Estimates, from a fitted model

For each compound: ML-estimated indentation hardness [gigapascals]; ML-estimated atomic volume [Å³]; ML-estimated thermal conductivity [W/(m K)]; ML-estimated highest phonon frequency [cm-1]; ML-estimated bulk modulus K [GPa]
Al4GeC4: 9.7 11.73 11.4 858 167
Rb3NiS2: 1.12 31.8 0.98 363 21.0
IrGaO3: 15.7 10.15 12.6 696 249
CdGeNi: 4.29 15.97 35.1 239 106
Fe5GeY2: 7.0 16.05 4.25 293 105
Ti2SnSi: 7.1 17.47 16.2 418 119
Ti0.26Hf0.37Lu0.0222Zr0.3478NiSn: 6.8 18.50 5.3 259 125
La3TiAlO7: 9.4 14.28 1.92 758 125
Sn0.9956Te0.9S0.1: 0.64 31.2 1.50 89.0 37.7
cubic GdCdFeIr (Fm-3m, #225): 3.82 18.74 11.1 215 108
CoCrNiPd: 2.12 12.47 39.4 266 168
LaIr6: 5.7 17.27 19.1 231 227
Ir2B: 10.3 11.82 27.2 515 332
SrCoGe: 4.35 22.5 11.3 256 38.6
LaY2NbO7: 7.8 13.76 1.00 845 127
Cu3S2: 1.08 15.57 2.74 337 89
Cr2InC: 4.70 12.63 10.9 635 165
SiBMo: 17.2 11.29 30.0 642 239
Nb2Ge: 9.9 16.81 19.4 302 184
TaCu2: 5.5 13.64 45.8 254 180
Ho2Pt2O7: 12.5 11.88 5.8 686 218
Mo0.95Ru0.05: 3.11 15.43 85 274 267
Ti3Bi2S9: 1.69 21.3 1.22 400 43.9
Bi3Al4.8Ga0.2O12: 8.6 12.08 4.37 909 118